Estimates from a network trained on simulations for known or invented materials (not simulated directly)

ML-r2SCAN run on MgGaAlSiAs4 [I-4], (100) surface finished: IP = 5.17 eV
ML-r2SCAN run on (10-11) AlIrSe3 surface [R3m] finished: IP = 5.30 eV
ML-r2SCAN+rVV10 run on CaTe (calcium monotelluride) [Fm-3m], (100) facet finished: IP = 4.89 eV
ML-r2SCAN run on CaF2 (calcium difluoride) [P42/mnm], (110) facet finished: IP = 8.54 eV
ML-r2SCAN run on TaNbGe2Sb2O10 [P-1], (001) surface finished: IP = 5.44 eV
ML-r2SCAN+U+rVV10 run on MgAl2Ga2Co3O11 [P41], (103) surface finished: IP = 5.59 eV
ML-r2SCAN+rVV10 run on (1-10) CsW2(PO2)F14 surface [P-1] finished: IP = 9.21 eV
ML-r2SCAN run on Mg2CCrN4 [Pmmn], (001) surface finished: IP = 3.64 eV
ML-r2SCAN run on PtSnS [Pca21], (010) surface finished: IP = 5.76 eV
ML-r2SCAN+rVV10 run on (0001) Cs2RbNa6P3 surface [P63/mmc] finished: IP = 1.62 eV
ML-r2SCAN run on (010) Ca3Sb2Pd9O21 surface [Imm2] finished: IP = 5.23 eV
ML-r2SCAN run on ZrSn2S4 [Pnma], (001) surface finished: IP = 5.40 eV
ML-r2SCAN run on (01-12) CsNi6P5O19 surface [R-3] finished: IP = 6.17 eV
ML-r2SCAN+rVV10 run on (100) Cs2Hg6S7 surface [P42nm] finished: IP = 5.13 eV
ML-r2SCAN run on Sr2PbO4 (strontium orthoplumbate) [P42/ncm], (001) facet finished: IP = 4.53 eV
ML-r2SCAN run on (2-1-16) NaLa2SbO6 surface [R-3] finished: IP = 5.37 eV